{"compound": "TaGa2Zn", "space_group": "Fm-3m", "method": "ML-r²SCAN", "reflectance (λ = 633 nm) [%]": 46.0}
{"compound": "Sr2Cu3MoAl4", "space_group": "P-6m2", "method": "ML-r²SCAN", "reflectance (λ = 633 nm) [%]": 58.7}
{"compound": "Sr4TiAsS2", "space_group": "P2/m", "method": "ML-r²SCAN+rVV10", "reflectance (λ = 633 nm) [%]": 24.1}
{"compound": "Fe3GeAs", "space_group": "R-3m", "method": "ML-r²SCAN", "reflectance (λ = 633 nm) [%]": 54.8}
{"compound": "CaRh8Ga4", "space_group": "I4/mmm", "method": "ML-r²SCAN", "reflectance (λ = 633 nm) [%]": 62.0}
{"compound": "LaRu6Te6", "space_group": "P-6", "method": "ML-r²SCAN+rVV10", "reflectance (λ = 633 nm) [%]": 48.5}
{"compound": "Mg3ZrPt4", "space_group": "P4/mmm", "method": "ML-r²SCAN", "reflectance (λ = 633 nm) [%]": 64.6}
{"compound": "Ba2CaSi3", "space_group": "Cm", "method": "ML-r²SCAN", "reflectance (λ = 633 nm) [%]": 37.2}
{"compound": "YNi2SbAs", "space_group": "P4/nmm", "method": "ML-r²SCAN", "reflectance (λ = 633 nm) [%]": 49.5}
{"compound": "Be3AsIr4OsRh3", "space_group": "Cmcm", "method": "ML-r²SCAN", "reflectance (λ = 633 nm) [%]": 59.7}
{"compound": "InBiTe2", "space_group": "P2_1/m", "method": "ML-r²SCAN+rVV10", "reflectance (λ = 633 nm) [%]": 61.4}
{"compound": "MgIn4Sn4", "space_group": "I4/mmm", "method": "ML-r²SCAN", "reflectance (λ = 633 nm) [%]": 86.5}
{"compound": "Sr5Hf2Mg5Ga3", "space_group": "P2_1/m", "method": "ML-r²SCAN", "reflectance (λ = 633 nm) [%]": 59.0}
{"compound": "ScMgPd2In4", "space_group": "Amm2", "method": "ML-r²SCAN", "reflectance (λ = 633 nm) [%]": 58.8}
{"compound": "La3Zn2Ge2", "space_group": "Pm", "method": "ML-r²SCAN", "reflectance (λ = 633 nm) [%]": 49.3}
{"compound": "MgPuZr2C", "space_group": "P4/mmm", "method": "ML-r²SCAN", "reflectance (λ = 633 nm) [%]": 50.0}
{"compound": "Sb6Au2TeSe3", "space_group": "C2/m", "method": "ML-r²SCAN+rVV10", "reflectance (λ = 633 nm) [%]": 72.3}
{"compound": "YIn2Pt", "space_group": "Cmcm", "method": "ML-r²SCAN", "reflectance (λ = 633 nm) [%]": 55.2}
{"compound": "LaZrIr2Ga2", "space_group": "P-3m1", "method": "ML-r²SCAN", "reflectance (λ = 633 nm) [%]": 49.1}
{"compound": "Sr2Ni12Ge9Te3", "space_group": "P2/c", "method": "ML-r²SCAN", "reflectance (λ = 633 nm) [%]": 55.0}
{"compound": "Ca2YPd9", "space_group": "R-3m", "method": "ML-r²SCAN", "reflectance (λ = 633 nm) [%]": 61.6}
{"compound": "SrCuInSi2", "space_group": "I-4m2", "method": "ML-r²SCAN", "reflectance (λ = 633 nm) [%]": 48.6}
{"compound": "ZrIrPtTi", "space_group": "F-43m", "method": "ML-r²SCAN", "reflectance (λ = 633 nm) [%]": 52.4}
{"compound": "BaMgAgPdPt", "space_group": "I4/mmm", "method": "ML-r²SCAN", "reflectance (λ = 633 nm) [%]": 50.5}